| Crystal | Symmetry | Theory | Result |
|---|---|---|---|
| C12H10Cl2N6O8 | P-1, #2 | ML-r2SCAN+rVV10 shifted to the HSE06 gap | birefringence value (Δn) at λ = 589 nm 0.53 |
| HfThZn2Ga2 | Ama2, #40 | ML-r2SCAN | mass density 9.8 g/cm^3 |